Output of a DFT surrogate for real and hypothetical materials (not calculations)

formula & method & n-type barrier height [eV] \\
\hline
LaOCl(001)–Cd(0001) interface & ML-r2SCAN+rVV10 with HSE06 band edges & 1.4 \\
YAlO$_3$(100)–Pt(001) interface & ML-r2SCAN+rVV10 with HSE06 band edges & 4.0 \\
KBr(110)–Ir(001) interface & ML-r2SCAN+rVV10 with HSE06 band edges & 2.5 \\
Ti(0001) on Zr-ended CaZrO3(010) (orthorhombic perovskite structure) & ML-r2SCAN+rVV10 with HSE06 band edges & 1.3 \\